Estimates for ideal, clean interfaces

Compound  Functional  Remark  Work of separation [J/m²]
Cu(111) [Fm-3m] with a NbIr3(110) [Pm-3m] overlayer  estimated r2SCAN+rVV10  -  4.01
YN(100) [Fm-3m] with a MgIn2S4(100) [Fd-3m] overlayer  estimated r2SCAN+rVV10  -  0.64
NiSi2(111) [Fm-3m] with a Ni3Si(110) [Pm-3m] overlayer  estimated r2SCAN+rVV10  -  4.72
CoGa(110) [Pm-3m] with an Ir(110) [Fm-3m] overlayer  estimated r2SCAN+rVV10  -  4.91
ScSi(010) [Cmcm] with a Hf2Si(211) [I4/mcm] overlayer  estimated r2SCAN+rVV10  -  2.92
Ba2HfS4(110) [I4/mmm] with a PtCoO2(01-12) [R-3m] overlayer  estimated r2SCAN+rVV10  this method failed a lab check: work of separation  1.23
BeO(10-10) [P63mc] with a NbGa3(001) [I4/mmm] overlayer  estimated r2SCAN+rVV10  this method failed a lab check: work of separation  0.79
LaOF(001) [P4/nmm] with a Cu3Ge(001) [Pmmn] overlayer  estimated r2SCAN+rVV10  this method failed a lab check: work of separation  0.74